Rough figures, taken from calculations and perturbed at random

{"compound": "4H-silicon carbide", "system": "substitutional B impurity at the Si site paired with a substitutional Al impurity at the Si site", "method": "approximate hybrid DFT (HSE06)", "(−/2−) level relative to the valence band maximum [eV]": 1.11}
{"compound": "ferroelectric orthorhombic hafnia", "system": "substitutional Sc impurity at the Hf site paired with a substitutional N impurity at the O site", "method": "approximate hybrid DFT (HSE06)", "(2+/+) level relative to the valence band maximum [eV]": 1.49}
{"compound": "bixbyite indium(III) oxide", "space_group": "Ia3̄, no. 206", "system": "substitutional Zn impurity at the In site paired with a substitutional N impurity at the O site", "method": "approximate hybrid DFT (HSE06)", "remark": "at or just beyond a band edge in HSE06", "(−/2−) level relative to the valence band maximum [eV]": 3.28}
{"compound": "ordered Hf₀.₅Zr₀.₅O₂", "space_group": "Pc, no. 7", "system": "substitutional Ga impurity at the Hf site paired with a substitutional Ga impurity at the Hf site, ordered arrangement of the alloy atoms", "method": "approximate hybrid DFT (HSE06)", "remark": "the host may rearrange around Ga_Hf–Ga_Hf(+1); a lower state of Ga_Hf–Ga_Hf(+1) may be missing; the host may rearrange around Ga_Hf–Ga_Hf(0)", "(+/0) level relative to the valence band maximum [eV]": 0.33}
{"compound": "hafnon (hafnium silicate)", "system": "H interstitial paired with Si on the Hf site", "method": "approximate hybrid DFT (HSE06)", "(+/−) level relative to the valence band maximum [eV]": 4.32}
{"compound": "w-aluminum nitride", "system": "vacancy on the N sublattice", "method": "approximate hybrid DFT (HSE06)", "(−/2−) level relative to the valence band maximum [eV]": 5.46}
{"compound": "c-silicon", "system": "Li interstitial paired with Au on a lattice site", "method": "approximate hybrid DFT (HSE06)", "(+/0) level relative to the valence band maximum [eV]": 0.01}
{"compound": "rutile titanium dioxide", "system": "substitutional Al impurity at the Ti site", "method": "approximate hybrid DFT (HSE06)", "remark": "sensitive to the host's soft mode", "(+/0) level relative to the valence band maximum [eV]": 0.12}
{"compound": "cubic yttria", "space_group": "Ia3̄, no. 206", "system": "substitutional Zr impurity at the Y site", "method": "approximate hybrid DFT (HSE06)", "(0/−) level relative to the valence band maximum [eV]": 5.61}
{"compound": "θ-aluminum oxide", "space_group": "C2/m, no. 12", "system": "vacancy on the O sublattice", "method": "approximate hybrid DFT (HSE06)", "(0/−) level relative to the valence band maximum [eV]": 6.71}
{"compound": "hexagonal gallium nitride", "system": "interstitial N paired with a substitutional C impurity at the Ga site", "method": "approximate hybrid DFT (HSE06)", "(+/0) level relative to the valence band maximum [eV]": 1.26}
{"compound": "monoclinic ZrO2", "space_group": "P21/c", "system": "Ga on Zr's site next to a vacancy of O", "method": "approximate hybrid DFT (HSE06)", "(2−/3−) level relative to the valence band maximum [eV]": 5.49}